Estimates, from a fitted model

Columns: ML-estimated Young's modulus [GPa]; ML-estimated H_V [GPa]
holmium cobalt silicide (Ho2CoSi2): 173 8.6
iridium molybdenum carbide (Ir2MoC4): 327 18.2
HfNbTaTiBaN5: 334 17.1
VC0.89N0.11: 426 26.2
Ni3Ge2O5: 142 7.5
Ca2HfH8O8: 71 2.19
H2Al0.9Ga0.1N: 77 4.83
Ru0.15Fe4.85SbB2: 206 9.0
dysprosium barium boride (Dy2Ba15B9): 22.4 1.75
Ta0.54Al0.0828Fe0.37Pb0.0072: 253 11.1
triclinic BiH9Ge3 (space group P-1): 18.6 1.34
aluminum telluride (Al8Te3): 58 2.12
CaSnCu: 85 3.76
TKP (K3PO4): 42.4 1.74
Hf-Al compound Hf0.04Al0.96: 102 2.57
yttrium zirconate (Y2Zr2O7): 233 12.5